These calculated values have been blurred a little, so none is exact.

For the pair binding energy (neutral defects, > 0 is attractive) of the (Sb_Si + Hᵢ) complex in silicon (Si), approximate HSE06 yields 1.32 eV.
When the (F_O + Zn_Ga) complex in β-gallia (C2/m) is treated with approximate HSE06, the pair binding energy (neutral defects, > 0 is attractive) is about 3.84 eV.
We report the approximate HSE06 pair binding energy (neutral defects, > 0 is attractive) for Ga on Zn's site next to Mg on Zn's site in wurtzite ZnO (P63mc) as -0.1 eV.
The approximate HSE06 pair binding energy (neutral defects, > 0 is attractive) for C on O's site next to F on O's site in alpha-Al2O3 (R-3c) is about 4.99 eV.
With exchange and correlation described by approximate HSE06, the pair binding energy (neutral defects, > 0 is attractive) for the (Ca_Al + Vac_Al) complex in α-aluminium oxide (R-3c) (remark: Ca_Al–v_Al(0) can rearrange into a lower defect; Ca_Al–v_Al can rearrange into a lower defect; v_Al can rearrange into a lower defect) is about 1.95 eV.
In this work, the pair binding energy (neutral defects, > 0 is attractive) for the (Ge_In + Zr_In) complex in bixbyite indium sesquioxide at the approximate HSE06 level is -0.63 eV.
With exchange and correlation described by approximate HSE06, the pair binding energy (neutral defects, > 0 is attractive) for the (O_S + Re_Mo) complex in 2H-molybdenum(IV) sulfide (remark: the donor level of Re_Mo is probably too deep) is about 0.8 eV.
